AlAs0.0625Sb0.9375/In0.5Al0.5As on In0.75Ga0.25As(001) was studied in ML-HSE06 + spin-orbit coupling (remark: this method failed a lab check), where its electron barrier from the first layer into the second equals -0.58 eV.

the CsHgAlS3 (001) surface (space group C2/c) was studied in ML-r2SCAN, where its ionization energy equals 4.97 eV.

The Co–Sb antisite pair in CoSb2S4 (space group Imma) (charge: 0) was studied in ML-r2SCAN, where its energy to exchange two nearby atoms equals 0.75 eV.

La incorporated on the Sc sublattice in PbSc2Si3O10 (space group P21/m) was studied in ML-DD-RSH-CAM (remark: further charges may be stable), where its transition level above valence band (+1/0) equals 1.42 eV.